Estimated by a model fitted to DFT

compound, method, remark, work of separation [J/m²]
I4/mcm BaTe2(101) on Pnma MoO3(100), ML-r2SCAN+rVV10, -, 0.62
orthorhombic Cu3Sn (001)/hexagonal TaB2 (0001) interface, ML-r2SCAN+rVV10, -, 3.36
kagome CoSn (10-10)/cubic GaSb (111)A interface, ML-r2SCAN+rVV10, this method failed a lab check: work of separation, 1.37
tetragonal FeNi (001)/hcp Er (10-11) interface, ML-r2SCAN+rVV10, -, 3.51
Fm-3m La(111) on Pm-3m VIr3(100), ML-r2SCAN+rVV10, -, 4.17
Fm-3m Co(100) on Pnnm Pd2B(101), ML-r2SCAN+rVV10, -, 3.8
tetragonal WSi2 (110)/α-Ti3AlC2 (0001) interface, ML-r2SCAN+rVV10, -, 4.82
Au(001) on LaB6(111) (calcium hexaboride structure), ML-r2SCAN+rVV10, "this method has passed no lab check, and failed one on pairs that react", 1.78
Pnma CoB(001) on Im-3m K(110), ML-r2SCAN+rVV10, -, 1.37
CaWO4 (112) covered by Cu (001), ML-r2SCAN+rVV10, this method failed a lab check: a work of adhesion's change between two substrates, 0.78
Im-3m Mo(111) on P63/mmc Zr3Al3C5(0001), ML-r2SCAN+rVV10, -, 3.07
Pm-3m KMgF3(110) on Pnma SrHfO3(010), ML-r2SCAN+rVV10, -, 1.01